Crystal & Space group & Method & Stiffness matrix element C$_{12}$ [GPa] \\
\hline
SrV3Bi3 & Pmmn & ML-r2SCAN meta-GGA & 25 \\
Ag2Mn3Pb(SeO4)6 & P1 & ML-r2SCAN+U & 36 \\
Y$_2$Hf$_3$Te$_3$MoO$_{19}$ & Pm & ML-r2SCAN meta-GGA & 54 \\
PbTlO & I4/mmm & ML-r2SCAN meta-GGA & 23 \\
LaAsTe & Pnma & ML-r2SCAN meta-GGA & 34 \\
TaPdAl$_2$ & P4/mmm & ML-r2SCAN meta-GGA & 118 \\
Li$_2$AgVS$_4$ & P$\bar{4}$2m & ML-r2SCAN+rVV10 & 14 \\
TiSb$_3$Pd$_8$ & P3m1 & ML-r2SCAN meta-GGA & 124 \\